Neural-network predictions for possibly hypothetical materials

## orthorhombic Ba5GeN2 in Pbam
ML-DFT (r2SCAN) results
resistivity at 300 K: 185 μΩ cm

## rhombohedral BaScTe2 in R-3m
ML-r²SCAN+rVV10 results
formation energy: -1.63 eV per atom

## triclinic Na4TaAg2Bi3W2O15 in P-1
ML-hybrid DFT (HSE06) results
estimated band gap: 1.75 eV

## trigonal Ta2Se5 in P321
ML-r²SCAN+D4 results
bulk modulus: 25.8 GPa

## BeS2 in P-421m
ML-hybrid DFT (HSE06) results
static dielectric constant: 6.14

## ZnS0.1875Se0.8125/In0.0625Al0.9375As0.5P0.5 on GaAs(001)
ML-HSE06+SOC results
remark: this method failed a lab check
hole barrier from the first layer into the second: -0.36 eV

## orthorhombic Li4Sr3P4 in Immm
ML-r²SCAN and r²SCAN+rVV10 results
electronic permittivity: 7.47

## orthorhombic TaPt16 in Cmcm, Ta_Pt + Pt_Ta antisite pair, charge: 0
ML-DFT (r2SCAN) results
energy to exchange two nearby atoms: 0.80 eV

## Na2In2TeS6 in C2/m
ML-DFT (r2SCAN) results
formation energy: -0.76 eV per atom

## a-Te0.72Al0.16Sb0.12
ML-r²SCAN+rVV10 results
remark: a learned potential made the glass
formation energy: -0.12 eV/atom

## tetragonal cadmium diphosphide in P43212, carbon substituting for phosphorus
ML-hybrid DFT (HSE06) results
remark: further charges may be stable
transition level above valence band (0/-1): 0.58 eV

## Ag2BiAsO4 in P1, Mo on Ag's site
an ML model of the study of a defect (r²SCAN, against HSE06's band edges) results
remark: further charges may be stable
defect's formation energy in mid-gap, under the growth that favours it: 4.07 eV